Learned estimates of DFT results.

When Cd2SbSe [P-6m2] is calculated with ML-r2SCAN+rVV10, the cohesive energy is 2.3 eV/atom.
We ran ML-DFT-r2SCAN on monoclinic Pd₃SnIn₂ [P2₁/m, monoclinic] and found that its cohesive energy is 3.9 eV/atom.